# Estimates from a network trained on simulations for possibly hypothetical materials (not calculations)

Compound; Symmetry; Functional; Remark; Top optical phonon [cm⁻¹]
ZrGe3; C2/m; ML-r²SCAN+rVV10; without LO-TO splitting; 252
Na2C2O4N8·3H2O; C2; ML-DFT-r2SCAN; without LO-TO splitting; 3616